At the ML-PBEsol + spin-orbit coupling level, Y$_{2}$GePbI$_{2}$ in #164 shows a bulk resistivity at room temperature of 74 uOhm cm. According to ML-r²SCAN, SrAl12Si4O27 in P-3 has a bulk modulus K of 223 GPa. According to ML-HSE, Fe on In's site in FeIn2GaO6 in R3 (remark: further charges may be stable) has a (+1/0) level relative to the valence band maximum of 0.6 eV. At the ML-HSE level, ZrSnF6 in R-3 shows a high-frequency dielectric constant ε$_{∞}$ of 2.5. According to an ML model of a learned potential, amorphous Al75Ta25 oxynitride with 40% N has a density of 4.8 g/cm^3. According to ML-r2SCAN+rVV10 with HSE06 band edges, sodium (110)/rutile-type germanium dioxide (101) has an n-type SBH of 0.3 eV. At the ML-r2SCAN+D3 level, S-Sb-Te-Se glass (40 at.% Sb, 13 at.% Te and 6 at.% Se, balance S) (remark: a learned potential made the glass) shows an energy of formation of -0.2 eV atom⁻¹. According to ML-r2SCAN+rVV10 with HSE06 band edges, the trigonal silica (10$\bar{1}$0)/orthorhombic yttrium fluoride (101) interface has a hole barrier from SiO$_{2}$ into YF$_{3}$ of 2.0 eV. According to ML-r2SCAN with hybrid band edges, amorphous dysprosium tantalate/4H-SiC (remark: a learned potential made the glass; this method failed a lab check; 4f levels left out) has an electron barrier from 4H-SiC into DyTaO$_{4}$ of 0.3 eV. According to ML-r2SCAN+rVV10 with HSE06 band edges, copper (001)/zinc metatitanate (0001) has an n-type SBH of 1.8 eV. According to ML-r2SCAN+U, Li$_{2}$Ni$_{2}$Mo$_{3}$O$_{12}$ in #19 has an estimated energy gap of 3.4 eV. According to ML-r2SCAN+rVV10, Pm-3m KMnF3(100) on P63mc ZnO(0001)A (remark: this method failed a lab check) has an interfacial work of separation of 1.6 J m-2. At the ML-r²SCAN level, the (01$\bar{1}$2) surface plane of SrMnO$_{2}$ in #152 shows an E$_{surf}$ of 1.0 J m-2. At the ML-r²SCAN level, Ti$_{5}$Mg$_{4}$N$_{3}$ in #166 shows a bulk resistivity at room temperature of 24 uOhm cm. According to ML-r²SCAN, CaAg2Te2 in P-3m1 has a high-frequency dielectric constant ε$_{∞}$ of 8. According to ML-r²SCAN, RbBi$_{3}$Pt$_{2}$S$_{8}$ in #129 has an ε$_{∞}$ (r2SCAN) of 10. At the ML-r2SCAN+U level, Cs$_{2}$GeIO$_{6}$ in #12 shows a hole effective mass of 9 m₀. At the ML model of a learned potential level, S-Ga-As glass (17 at.% Ga and 11 at.% As, balance S) shows a density of 2.7 g/cm^3. At the ML-r²SCAN level, the (221) surface plane of Y$_{4}$Rh$_{3}$Cu in #123 shows an E$_{surf}$ of 1.4 J m-2. At the ML-r²SCAN level, the amorphous hafnium silicate/largely disordered Mg$_{3}$Nb interface (remark: a learned potential made the glass; this method failed a lab check) shows an effective work function of 3.7 eV. At the ML-r²SCAN level, amorphous Si54La46 oxynitride with 17% N (remark: a learned potential made the glass) shows an energy of formation of -3.0 eV atom⁻¹. At the ML-r2SCAN+rVV10 level, ruthenium (0001)/SrO-ended strontium titanate (001) (remark: this method failed a lab check) shows an interfacial work of separation of 0.9 J m-2. At the ML-r²SCAN level, Y$_{2}$Th$_{8}$TiN$_{12}$ in #8 shows an estimated energy gap of 0.0 eV. According to ML-r²SCAN, the (101) surface of Cu2AsSe3 in Imm2 has a r2SCAN-calculated adsorption energy E$_{ads}$ for OH of 0.4 eV. At the ML-r2SCAN+rVV10 level, a hexagonal titanium silicon carbide (0001)/monoclinic Ni$_{3}$Sn$_{4}$ (100) junction (remark: this method failed a lab check) shows an interfacial work of separation of 3.9 J m-2. At the ML-BEEF-vdW level, Li$_{6}$MoO$_{6}$ in #148 shows a heat of formation of -2.1 eV atom⁻¹. At the ML-HSE level, the (30-1) surface of Na3Al2InP6S18 in C2 (from the bulk band edges) shows an ionisation energy of 6.9 eV. According to ML-r²SCAN, Cu-N glass (27 at.% N, balance Cu) (remark: a learned potential made the glass) has a density of 6.3 g/cm^3. According to ML-r²SCAN, amorphous Hf51Ta38Al11 oxynitride with 10% N (remark: a learned potential made the glass) has a low-frequency dielectric constant of 19. At the ML-r²SCAN level, MgZn$_{5}$O$_{6}$ in #63 shows an estimated energy gap of 1.6 eV. At the ML-r2SCAN+D4 level, Te$_{2}$WSO$_{10}$ in #6 shows a bulk modulus K of 38 GPa. At the ML-r2SCAN+rVV10 level, P-4m2 AlInAs2(001) [zincblende (100)] on P-4m2 AlGaAs2(100) [zincblende (110)] (remark: this method failed a lab check) shows an interfacial work of separation of 0.9 J m-2.